Cs5Br2Cl3 (C2/m); ML-r2SCAN+rVV10 shifted to the HSE06 gap; n(0) 1.596